Estimates for ideal, clean interfaces

[surrogate r²SCAN+rVV10] orthorhombic TaNi3(001) on tetragonal MoO2(100): work of separation = 1.96 J/m²
[surrogate r²SCAN+rVV10] Fm-3m ZrC(100) on Pbam Ti9Se2(010): work of separation = 2.62 J/m²
[surrogate r²SCAN+rVV10] V(110)/ZrN(110) (rock salt structure) interface (remark: this method has passed no lab check, and failed one on pairs that react): work of separation = 4.22 J/m²
[surrogate r²SCAN+rVV10] body-centered tetragonal In(001) on cubic La(100): work of separation = 2.05 J/m²
[surrogate r²SCAN+rVV10] tetragonal Sn(110) on rhombohedral GaF3(0001) (remark: this method failed a lab check: work of separation): work of separation = 1.21 J/m²
[surrogate r²SCAN+rVV10] MAX-phase Ti2GaN(0001) on marcasite-type NiSb2(110): work of separation = 3.97 J/m²
[surrogate r²SCAN+rVV10] antifluorite K2Te(110) on triclinic Nb2Se9(001): work of separation = 0.36 J/m²
[surrogate r²SCAN+rVV10] Cu(001) on PdSi(111) (MnP structure) (remark: this method has passed no lab check, and failed one on pairs that react): work of separation = 2.82 J/m²
[surrogate r²SCAN+rVV10] cubic Ir(110) on tetragonal Sr2ZnN2(110) (remark: this method failed a lab check: work of separation): work of separation = 2.37 J/m²
[surrogate r²SCAN+rVV10] hexagonal Ti(0001) on CsCl-type NdCd(111): work of separation = 2.77 J/m²
[surrogate r²SCAN+rVV10] Im-3m Ta(110) on Fd-3m YIr2(111): work of separation = 4.2 J/m²
[surrogate r²SCAN+rVV10] Mo(110)/MoC(10−11) (tungsten carbide structure) interface (remark: this method has passed no lab check, and failed one on pairs that react): work of separation = 4.53 J/m²